Q: What does ML-DFT (r2SCAN) give for tetragonal Ti₅Mo₃Ru₂Pt₈Rh₈ (space group I4/mmm)?
A: The plasmonic quality −ε1/ε2 at 633 nm is 0.0.

Task: estimate the ML-DFT (r2SCAN) result for ZrAuSn (space group P63mc).
Answer: vibrational free energy (100 K) 14 meV/atom